orthorhombic intermetallic V₆Mo₅Co (space group Immm) | ML-r²SCAN | magnetisation 0.05 T